Properties predicted by machine learning (not calculations):

ML-DFT-r2SCAN predicts that rhombohedral LiSi₂B₆(11-20) (No. 160) has a VBM depth below vacuum of 4.50 eV. ML-DFT-r2SCAN gives orthorhombic BaNa₃Ta₄Au₂O₁₆ (No. 42) a heat of formation of -2.36 eV per atom. ML-DFT-r2SCAN gives hexagonal Hf₃V₂Si₃(10-11) (No. 193) a work function φ of 3.61 eV. ML-r²SCAN+rVV10 predicts that tetragonal ZnF₂ (No. 122) has a me* of 0.53 mₑ.